Estimated by a model fitted to DFT

monoclinic ZrO2, W substituting for Zr next to Y in place of one Zr atom by ML-estimated HSE06 → binding energy (positive if they attract) (W_Zr(0) + Y_Zr(-1) → W_Zr–Y_Zr(-1)) 0.11 eV
polar orthorhombic HfO2, As interstitial, q = +1 by ML-estimated r2SCAN → activation energy for migration 1.41 eV
hexagonal GaN, Si substituting for Ga next to a Cl_i interstitial by surrogate HSE06 → binding energy (attraction positive) for Si_Ga(+1) + Cl_i(-1) → Si_Ga–Cl_i(0) 0.64 eV
sapphire (Al2O3), W-on-Al substitution adjacent to Sn occupying one Al site by estimated HSE06 (remark: shallow levels aren't counted) → transition level above valence band (+4/+3) 1.88 eV
3C-SiC, Bi on C's site next to P on C's site by ML-HSE06 → binding energy (positive if they attract) (between neutral defects) -0.07 eV
diamond, Mg at a C site beside substitutional Ga on the C sublattice by ML-predicted HSE06 (remark: shallow levels aren't counted) → (+2/+1) level measured from the valence band maximum 0.25 eV
tungstenite (WS₂) [P6₃/mmc, hexagonal], pair made of an interstitial vanadium atom and substitutional oxygen on the sulfur site by estimated HSE06 → E_bind (energy released on pairing) for neutral pair from neutral constituents 0.19 eV
alpha-SnO [P4/nmm], As on O's site next to Si on Sn's site by ML-predicted HSE06 → pair binding energy for a Fermi level at the valence band's top 0.61 eV